Surrogate-model predictions

Q: What does estimated r²SCAN+rVV10 give for TiAlN2(001) (P4/mmm) [rock salt (100)] on a hafnium pentatelluride (010) (Cmcm) substrate?
A: The work of separation per unit area is 1 J/m².

Task: estimate the estimated r²SCAN+rVV10 result for chromium dioxide (110) (P4_2/mnm) on a copper(I) iodide (110) (F-43m) substrate (remark: this method failed a lab check: work of separation).
Answer: work of separation per unit area 0.9 J/m²

Task: estimate the estimated r²SCAN+rVV10 result for tin(101) (I4_1/amd) on a vanadium pentoxide (001) (P2_1/m) substrate (remark: this method failed a lab check: work of separation).
Answer: work of separation per unit area 0.8 J/m²

Task: estimate the estimated r²SCAN+rVV10 result for tungsten(100) (Im-3m) on a BaNb4O6(001) (P4/mmm) substrate.
Answer: work of separation per unit area 2.6 J/m²